Crystal, Symmetry, Functional, Result
I6IrNaPb, P312, ML-r²SCAN+SOC, spin splitting of the conduction band 37.5 meV
CaH12O12P6Sn, R-3, ML-r²SCAN+rVV10 shifted to the HSE06 gap, refractive index at 589 nm for light polarized along c 1.64